| Crystal | Space group | Method | Im(ε) at 633 nm |
|---|---|---|---|
| orthorhombic Pd₆Co₁₂Be₉Y | No. 64 | ML-DFT (r2SCAN) | 21.8 |
| CaNiCuP2 | I-4m2 | ML-DFT (r2SCAN) | 12.8 |